Properties predicted by machine learning for materials that may not exist (not first-principles results):

With ML-DFT (r2SCAN), we obtain for a CuMg(100) slab in Cmmm, no. 65 a surface energy of 1.18 J/m².
Calculations on the neutral vanadium vacancy in VIrBr₄ in Cmmm, no. 65 (V-rich) with ML-r2SCAN+U yield a formation energy of 2.72 eV.
Calculations on Ba₂ZnAs₂(010) covered by NaHoS₂(0001) with ML-r2SCAN+rVV10 (remark: this method failed a lab check) yield a work of separation of 0.68 J/m².
Calculations on a TiH₂ contact to Ga₂AsSb(110) with ML-DFT (r2SCAN) yield an interface energy of 1.03 J/m².
With ML-r2SCAN+rVV10 with HSE06 band edges, we obtain for MgO₂H₂(0001) on K₂S₃(110), fit 2 a valence offset (film less substrate) of -1.95 eV.
Calculations on amorphous Ta–Ti–Nb–Al–O (13.2 at.% Ta, 9.5 at.% Ti, 5.2 at.% Nb, 2.8 at.% Al and 69.3 at.% O) with ML-r2SCAN with HSE06's shift (remark: a learned potential made the glass; this method failed a lab check) yield a predicted Tauc gap of 4.28 eV.
With ML-r2SCAN+rVV10, we obtain for K₂AuVN₂Se₂ in Fdd2, no. 43 a bulk modulus of 27.1 GPa.
With ML-DFT (r2SCAN), we obtain for a Sr contact to AlN(10-10) an interface energy of 1.43 J/m².
Calculations on BeF2 in P6222 with ML-DFT (r2SCAN) (remark: without LO-TO splitting) yield a highest zone-center phonon frequency of 919 cm⁻¹.
Calculations on an As₂GeSe₄(0001) slab in R-3m, no. 166 with ML-r2SCAN+D4 yield an ionization potential of 5.33 eV.
With ML-DFT (r2SCAN), we obtain for the crystalline Co₃HfN₄/a-HfO₂ interface (remark: a learned potential made the glass; this method failed a lab check) an effective work function of 4.12 eV.
With ML-DFT (r2SCAN), we obtain for a Li₆MgTe₄(10-10) slab in P6₃mc, no. 186 (from the bulk band edges) an ionization potential of 4.97 eV.
Calculations on ClTi30C31 in R-3 with ML-DFT (r2SCAN) yield a bulk modulus of 248 GPa.
Calculations on Mg₂HfTaF₄ in P2/m, no. 10 with ML-DFT (r2SCAN) yield a plasma frequency of 2.89 eV.
Calculations on the Sb(0001)/RuO₂(101) (rutile type) interface with ML-r2SCAN+rVV10 (remark: this method failed a lab check) yield a work of separation of 0.79 J/m².
Calculations on Fm-3m Ar(110) on P21 HfZrO4(001) [ferroelectric hafnia (100)] with ML-r2SCAN+rVV10 with HSE06 band edges yield a valence offset (film less substrate) of -2.67 eV.